Within ML-r2SCAN+rVV10, tetragonal MoAl2O6 [P42/mnm, no. 136] is found to have a shear modulus of 133 GPa. the rhombohedral Ba2BiSbO6 (10-14)/hexagonal InN (10-10) heterointerface was studied in ML-r2SCAN+rVV10 with HSE06 band edges, where its valence offset (film less substrate) equals 0.0 eV. As and In on each other's sites in In4As3P [Pmm2] (charge: 0) was studied in ML-r2SCAN+rVV10, where its energy to exchange two nearby atoms equals 2.9 eV. Within ML-r2SCAN, Pt2CuB2 [I4/mmm] is found to have a plasma frequency of 5.6 eV.